Calculated results with some random noise added

m-zirconium(IV) oxide, H–Al defect pair (H_i–Al_Zr)
functional: approximate HSE06
pairing energy (positive means attraction) for (Al_Zr-H_i)⁰ formed from Al_Zr⁻¹ + H_i⁺¹: 0.65 eV

monoclinic hafnium(IV) oxide, Sc–S defect pair (Sc_Hf–S_O)
functional: approximate HSE06
remark: a level of S_O–Sc_Hf may be missing
pairing energy (positive means attraction) for (S_O-Sc_Hf)⁻¹ formed from S_O⁰ + Sc_Hf⁻¹: 0.35 eV

wurtzite zinc monoxide [#186], vacancy–Si defect pair (V_O–Si_Zn)
functional: approximate HSE06
remark: Si_Zn–v_O(+4) may not be converged
pairing energy (positive means attraction) for Fermi energy at mid-gap: -1.66 eV

ordered Hf0.5Zr0.5O2 [#7], Sc–N defect pair (Sc_Hf–N_O), an ordered alloy
functional: approximate HSE06
remark: the host may rearrange around N_O–Sc_Hf(+4)
(+4/+3) thermodynamic transition level above the valence band edge: 1.29 eV

diamond cubic elemental silicon [#227], Zn–As defect pair (Zn_Si–As_Si)
functional: approximate HSE06
pairing energy (positive means attraction) for (As_Si-Zn_Si)⁺¹ formed from As_Si⁺¹ + Zn_Si⁰: 0.48 eV

indium gallium zinc oxide [#10], vacancy–Sn defect pair (V_In–Sn_Ga), an ordered alloy
functional: approximate HSE06
remark: Sn_Ga–v_In(+2) can rearrange into a lower defect; the host may rearrange around Sn_Ga–v_In(+2); a lower state of Sn_Ga–v_In(+2) may be missing; Sn_Ga–v_In can rearrange into a lower defect; the host may rearrange around v_In(0)
pairing energy (positive means attraction) for Fermi energy at the valence band edge: 0.92 eV

w-aluminium nitride, Li–Ge defect pair (Li_Al–Ge_Al)
functional: approximate HSE06
pairing energy (positive means attraction) for Fermi energy at the conduction band edge: -0.51 eV

hcp elemental ruthenium [#194], migration of the N interstitial
functional: approximate r2SCAN
migration energy (Em) parallel to [0 0 1]: 0.79 eV

cubic scandium sesquioxide [#206], vacancy–N defect pair (V_Sc–N_O)
functional: approximate HSE06
pairing energy (positive means attraction) for (N_O-V_Sc)⁺² formed from N_O⁺² + V_Sc⁰: 5.23 eV

cubic Y2O3 [Ia-3], Ca on Y's site next to a vacancy of Y
functional: approximate HSE06
remark: the host may rearrange around Ca_Y–v_Y(-1)
(-1/-3) thermodynamic transition level above the valence band edge: 2.61 eV

zinc-blende AlAs [F-43m], O on As's site next to a vacancy of As
functional: approximate HSE06
remark: the host may rearrange around O_As–v_As(-1); O_As–v_As(-2) can rearrange into a lower defect; O_As–v_As can rearrange into a lower defect; at or just beyond a band edge in HSE06
(-1/-2) thermodynamic transition level above the valence band edge: 1.98 eV

zinc-blende ZnSe [#216], migration of the H interstitial, singly positive
functional: approximate HSE06
3D migration energy barrier Em: 0.4 eV

4H-SiC [P63mc], Be on Si's site next to F on C's site
functional: approximate HSE06
pairing energy (positive means attraction) for (Be_Si-F_C)⁺¹ formed from Be_Si⁻² + F_C⁺³: 4.32 eV

rutile tin(IV) oxide, Ga–Ga defect pair (Ga_Sn–Ga_Sn)
functional: approximate HSE06
(0/-1) thermodynamic transition level above the valence band edge: 0.01 eV

alpha-Al2O3 [R-3c], C on O's site next to La on Al's site
functional: approximate HSE06
remark: the host may rearrange around C_O–La_Al(+2)
(+2/0) thermodynamic transition level above the valence band edge: 4.55 eV

h-BN [P63/mmc], C on B's site next to Si on B's site
functional: approximate HSE06
pairing energy (positive means attraction) for (C_B-Si_B)⁰ formed from C_B⁰ + Si_B⁰: 1.04 eV